Estimated by a model fitted to DFT

orthorhombic IrSi (101) deposited on cubic ZrN (100) | ML-estimated r²SCAN+rVV10 | ideal work of separation (W_sep) 2.54 J/m2
tetragonal V3B2 (110) deposited on ilmenite-type CaSnO3 (01-12) | ML-estimated r²SCAN+rVV10 (remark: this method failed a lab check: work of separation) | ideal work of separation (W_sep) 3.12 J/m2
hexagonal Ti (10-11) deposited on orthorhombic Ni3B (010) | ML-estimated r²SCAN+rVV10 | ideal work of separation (W_sep) 5.71 J/m2
tetragonal WSi2 (001) deposited on cubic V3Sn (100) | ML-estimated r²SCAN+rVV10 | ideal work of separation (W_sep) 3.88 J/m2
Ru(0001) on MoSi2(110) (molybdenum disilicide structure) | ML-estimated r²SCAN+rVV10 (remark: this method has passed no lab check, and failed one on pairs that react) | separation work 4.84 J/m2
Ni (001) in contact with TeO2 (101) (paratellurite type) | ML-estimated r²SCAN+rVV10 (remark: this method failed a lab check: a work of adhesion's change between two substrates) | separation work 1.55 J/m2
Cu3Au-type VIr3 (110) deposited on hexagonal LaGa2 (0001) | ML-estimated r²SCAN+rVV10 | ideal work of separation (W_sep) 4.01 J/m2
monoclinic Ag2ZnSiO4 (010) deposited on tetragonal K2PtCl4 (201) | ML-estimated r²SCAN+rVV10 | ideal work of separation (W_sep) 0.49 J/m2
rock-salt NbN (100) deposited on hexagonal Tb (0001) | ML-estimated r²SCAN+rVV10 | ideal work of separation (W_sep) 2.72 J/m2
tetragonal Ni2B (110) deposited on orthorhombic Li2PdO2 (001) | ML-estimated r²SCAN+rVV10 (remark: this method failed a lab check: work of separation) | ideal work of separation (W_sep) 1.72 J/m2
trigonal AgScSe2 (10-10) deposited on hexagonal MoSe2 (0001) | ML-estimated r²SCAN+rVV10 | ideal work of separation (W_sep) 0.25 J/m2
hexagonal Cd (0001) deposited on cubic LuRh2 (111) | ML-estimated r²SCAN+rVV10 | ideal work of separation (W_sep) 2.87 J/m2
Pnma FeB(001) on Pnma GdGaO3(001) | ML-estimated r²SCAN+rVV10 (remark: this method failed a lab check: work of separation) | ideal work of separation (W_sep) 2.29 J/m2
AlB2-type ThNi2 (10-10) deposited on B1 KF (100) | ML-estimated r²SCAN+rVV10 (remark: this method failed a lab check: work of separation) | ideal work of separation (W_sep) 0.44 J/m2
orthorhombic Mo2C (101) deposited on orthorhombic HfTe5 (010) | ML-estimated r²SCAN+rVV10 | ideal work of separation (W_sep) 1.63 J/m2
face-centered cubic Pt (110) deposited on cubic PbTe (110) | ML-estimated r²SCAN+rVV10 (remark: this method failed a lab check: work of separation) | ideal work of separation (W_sep) 2.2 J/m2
MgCu2-type YPt2 (100) deposited on orthorhombic MoO3 (100) | ML-estimated r²SCAN+rVV10 (remark: this method failed a lab check: work of separation) | ideal work of separation (W_sep) 3.25 J/m2
Pbcn FeAl3Si2(001) on P4/mmm CuAu(101) | ML-estimated r²SCAN+rVV10 | ideal work of separation (W_sep) 2.86 J/m2
Ca (001) in contact with ZnTiO3 (10−14) (ilmenite type) | ML-estimated r²SCAN+rVV10 (remark: this method failed a lab check: a work of adhesion's change between two substrates) | separation work 2.1 J/m2
hexagonal Hf5Ge3 (10-10) deposited on cubic Ca (100) | ML-estimated r²SCAN+rVV10 | ideal work of separation (W_sep) 1.88 J/m2
trigonal HfTe2 (0001) deposited on cubic CaS (100) | ML-estimated r²SCAN+rVV10 (remark: this method failed a lab check: work of separation) | ideal work of separation (W_sep) 0.33 J/m2
L12 NbRh3 (110) deposited on hexagonal AlN (11-20) | ML-estimated r²SCAN+rVV10 (remark: this method failed a lab check: work of separation) | ideal work of separation (W_sep) 2.67 J/m2
P-4m2 Si3Ge(112) [diamond structure (110)] on I4/m CsAgO(110) | ML-estimated r²SCAN+rVV10 | ideal work of separation (W_sep) 0.67 J/m2
hexagonal Tm (0001) deposited on CsCl-type ErMg (111) | ML-estimated r²SCAN+rVV10 | ideal work of separation (W_sep) 2.33 J/m2